formula & functional & remark & refractive index at 633 nm \\
\hline
a-AlPHfOx (Al:P:Hf = 43:30:27) & ML-r²SCAN with HSE06's shift & a learned potential made the glass; this method failed a lab check & 1.705 \\
a-W-Al-Si-Zr-O-N (cation ratio W:Al:Si:Zr = 48:33:10:9, N/(N+O) = 0.44) & ML-r²SCAN with HSE06's shift & a learned potential made the glass; this method failed a lab check & 2.245 \\
a-Mo–Sb–N–O (32 at.% Mo, 19 at.% Sb, 12 at.% N and 37 at.% O, 2.577 g/cm3) & ML-r²SCAN with HSE06's shift & a learned potential made the glass; this method failed a lab check & 2.68 \\
a-HfYZrAlOx (Hf:Y:Zr:Al = 35:32:19:14) & ML-r²SCAN with HSE06's shift & a learned potential made the glass; this method failed a lab check & 2.029 \\
a-SnMgAlZnOx (Sn:Mg:Al:Zn = 41:40:11:8) & ML-r²SCAN with HSE06's shift & a learned potential made the glass; this method failed a lab check & 1.899 \\
amorphous Se79Zn21 oxide & ML-r²SCAN with HSE06's shift & a learned potential made the glass; this method failed a lab check & 1.870 \\
a-LaSiZrOx (La:Si:Zr = 44:38:18) & ML-r²SCAN with HSE06's shift & a learned potential made the glass; this method failed a lab check & 1.888 \\
a-Zr-P-O-N (cation ratio Zr:P = 74:26, N/(N+O) = 0.37) & ML-r²SCAN with HSE06's shift & a learned potential made the glass; this method failed a lab check & 2.311 \\
a-NaInSiOx (Na:In:Si = 37:34:29) & ML-r²SCAN with HSE06's shift & a learned potential made the glass; this method failed a lab check & 1.728 \\
a-TeZnOx (Te:Zn = 53:47) & ML-r²SCAN with HSE06's shift & a learned potential made the glass; this method failed a lab check & 2.076 \\
amorphous N76Ti24 oxide & ML-r²SCAN with HSE06's shift & a learned potential made the glass; this method failed a lab check & 1.900 \\
a-ZnGaInMgOx (Zn:Ga:In:Mg = 41:26:17:16) & ML-r²SCAN with HSE06's shift & a learned potential made the glass; this method failed a lab check & 1.966 \\
a-TePbSiOx (Te:Pb:Si = 69:17:14) & ML-r²SCAN with HSE06's shift & a learned potential made the glass; this method failed a lab check & 2.113 \\
amorphous Bi59Ta41 oxide & ML-r²SCAN with HSE06's shift & a learned potential made the glass; this method failed a lab check & 2.287 \\
a-TaGeOx (Ta:Ge = 86:14) & ML-r²SCAN with HSE06's shift & a learned potential made the glass; this method failed a lab check & 2.048 \\
amorphous Al68B32 oxynitride with 50% N & ML-r²SCAN with HSE06's shift & a learned potential made the glass; this method failed a lab check & 1.838 \\